Predictions of a model fitted to DFT for materials that may not exist (not simulated directly):

RbCr(SO4)2 [P-3] by ML-r2SCAN+U -> hole mass (in the ab plane) 10.2 m_e
HfHTeBr [R3m, no. 160] by ML-r2SCAN+rVV10 -> hole mass (in the ab plane) 0.55 m_e
Ca2La2CuHf3O12 [P4/mmm, no. 123] by ML-r²SCAN -> hole mass (in the ab plane) 1.28 m_e
KReF8 [P4/nmm, no. 129] by ML-r²SCAN -> hole mass (in the ab plane) 18.3 m_e
NpU7Pb3O18 [R-3] by ML-r²SCAN -> hole mass (in the ab plane) 15.5 m_e
K2AgN [R3m] by ML-r2SCAN+rVV10 -> hole mass (in the ab plane) 5.0 m_e
CuCa2InTe4 [I-42m] by ML-r2SCAN+rVV10 -> hole mass (in the ab plane) 1.29 m_e
BaMn3(CO3)4 [R32, no. 155] by ML-r2SCAN+U -> hole mass (in the ab plane) 5.8 m_e
Ba4PbSe5 [I4, no. 79] by ML-r2SCAN+rVV10 -> hole mass (in the ab plane) 3.3 m_e
Li2Mg2O3 [P43212] by ML-r²SCAN -> hole mass (in the ab plane) 5.4 m_e
kesterite-type Cu2ZnGeTe4 by ML-r²SCAN -> hole mass (in the ab plane) 0.38 m_e
Ca13Y6F43 [R3, no. 146] by ML-r²SCAN -> hole mass (in the ab plane) 16.5 m_e
ZnBS2F [P4/nmm, no. 129] by ML-r²SCAN -> hole mass (in the ab plane) 0.44 m_e
Tl2AgPb3F9 [R3c, no. 161] by ML-r²SCAN -> hole mass (in the ab plane) 9.4 m_e
K2LiAlH6 [R-3m] by ML-r²SCAN -> hole mass (in the ab plane) 1.06 m_e
SrSn(SO4)2 [P-3] by ML-r²SCAN -> hole mass (in the ab plane) 3.4 m_e